formula & space group & theory & universal anisotropy factor A_U \\
\hline
In3As2Te & Immm & ML-r2SCAN+rVV10 & 0.238 \\
MgRh3Ge2 & P4/mmm & ML-DFT (r2SCAN) & 0.47 \\
Y3NbN & Pm-3m & ML-DFT (r2SCAN) & 0.35 \\
KCuSbCl6 & P1 & ML-r2SCAN+rVV10 & 1.82 \\
Pd2ZnAl6 & C2/m & ML-DFT (r2SCAN) & 0.71 \\
ScNbGe & P4/nmm & ML-DFT (r2SCAN) & 5.1 \\
ScTi3As2 & I4mm & ML-DFT (r2SCAN) & 0.55 \\
La2Be7C5N2O6 & C2/m & ML-DFT (r2SCAN) & 0.83 \\
HfVRh6 & P4/mmm & ML-DFT (r2SCAN) & 0.42 \\
DyAg2Ge2 & I4/mmm & ML-DFT (r2SCAN) & 0.174 \\
Hf42ZnInCu14Rh7 & P4/nmm & ML-DFT (r2SCAN) & 0.238 \\
GePtTiO6 & P-31c & ML-r2SCAN+U & 0.39 \\
CaSiN2 (calcium silicon nitride) & Pna21 & ML-DFT (r2SCAN) & 1.12 \\
SnCo4S8 & F-43m & ML-DFT (r2SCAN) & 0.222 \\
In2PdSb4 & P-4m2 & ML-r2SCAN+rVV10 & 0.98 \\
NaZnPS4 & I-4 & ML-DFT (r2SCAN) & 2.63 \\
Y2CaZn9 & R-3m & ML-DFT (r2SCAN) & 0.104 \\
SmNi2Si2 & I4/mmm & ML-DFT (r2SCAN) & 0.214 \\
PuPt2Si2 & P4/nmm & ML-DFT (r2SCAN) & 0.79 \\
Cu4TiSe4 & Imma & ML-DFT (r2SCAN) & 0.176 \\
W2MoV3B4 & Amm2 & ML-DFT (r2SCAN) & 0.080 \\
BaC12 & P6/mmm & ML-r2SCAN+rVV10 & 16.9 \\
Pr2Mn5Ge15 & Cmcm & ML-DFT (r2SCAN) & 0.182 \\
RbBiMo2O8 & P21/c & ML-DFT (r2SCAN) & 1.27 \\
Y2HfTa2Ni9W3 & P4/mmm & ML-DFT (r2SCAN) & 0.51 \\
TmCo12Ge6 & R-3m & ML-DFT (r2SCAN) & 0.54 \\
Ba2Ni2Na & Immm & ML-DFT (r2SCAN) & 1.31 \\
AgZnPO4 (silver zinc phosphate) & P21 & ML-DFT (r2SCAN) & 0.65 \\
Ho10Mn13C18 & I-43m & ML-DFT (r2SCAN) & 0.078 \\
Na2PbO3 (sodium metaplumbate) & P-3 & ML-DFT (r2SCAN) & 0.33 \\
FeCoPt4 & Cmmm & ML-DFT (r2SCAN) & 0.52 \\
SrMn5Nb4Al3 & P21 & ML-DFT (r2SCAN) & 0.163 \\